{"formula": "IrCu₅", "sg": "Cmmm, orthorhombic", "xc": "ML-DFT (r2SCAN)", "predicted band-gap energy [eV]": 0.00}
{"formula": "Ca₅Mg₁₂Sc₈Al₁₁", "sg": "P4/mmm, tetragonal", "xc": "ML-DFT (r2SCAN)", "predicted band-gap energy [eV]": 0.00}